Estimates from a network trained on simulations for known or invented materials

Cu, dilute Ni impurity by ML-DFT (r2SCAN) → heat of solution with respect to the pure elemental solute 0.08 eV